At the ML-r2SCAN+rVV10 level, Ga (010)/Zr-terminated SrZrO3 (010) (remark: this method failed a lab check) shows a work of adhesion (at most twice the metal's surface energy) of 0.95 J/m².
At the ML-DFT (r2SCAN) level, the (20-25) face of Mg2 O6 Sb1 Sc1 [R-3] shows a tensile surface stress averaged over directions of 0.39 N/m.
According to ML-r2SCAN+rVV10 with HSE06 band edges, magnesium on the gallium site in ordered Ga0.5Al0.5Sb [R3m] (in the growth that favours it most) (remark: further charges may be stable) has a formation energy with Fermi level at valence band top (charge 0) of 0.93 eV.
At the ML-DFT (r2SCAN) level, intermetallic HfAl2 [R-3m] shows an interband ε2 (0.75 eV) of 44.6.
At the ML-r2SCAN+rVV10 shifted to the HSE06 gap level, H33 N1 O4 S1 Si35 [P1] shows a Abbe number of 10.0.
According to ML-r2SCAN+U, Sr4AlRh3O12 (strontium aluminum rhodium oxide) [P-1] has a hydrostatic bulk modulus of 172 GPa.
According to ML-DFT (r2SCAN), the (010) surface of Li2MgGeO4 [Pc] (from the bulk band edges) has an electron affinity of 2.09 eV.
According to ML-r2SCAN+rVV10, La6GeH16C10O7 [R-3] has a volume of 11.2 Å³/atom.
At the ML-DFT (r2SCAN) level, Ra4Os3O10 (radium osmium oxide) [I4/mmm] shows a Debye temperature of 339 K.
At the ML-r2SCAN+rVV10 level, CsAgThSe3 [Cmcm] (at 300 K) shows a lattice thermal conductivity (c) of 1.65 W/(m K).
According to ML-r2SCAN+rVV10, O2 Se3 Sn4 [C2/m] has a density of 5.93 g/cm³.
According to ML-r2SCAN+rVV10, a film of hexagonal NiSb (10-10) on SiO2 (100) (P41212) has a shortest distance across of 1.96 Å.
At the ML-DD-r2SCANH level, NaNbW3O11 (sodium niobium tungsten oxide) [R-3] shows an excess of the least direct gap over the band gap by DD-r2SCANH of 0.070 eV.
At the ML-DFT (r2SCAN) level, BaFe10Si2 (barium iron silicide) [Immm] shows a spin polarisation of current of 68 %.
At the ML-DFT (r2SCAN) level, Cu1 Ga2 Ge1 P4 [I-42m] shows a vibrational free energy (600 K) of -110 meV/atom.
According to ML-DFT (r2SCAN), Ba2LaPtS6 (barium lanthanum platinum sulfide) [Imma] has a formation energy with spin-orbit coupling of -1.64 eV/atom.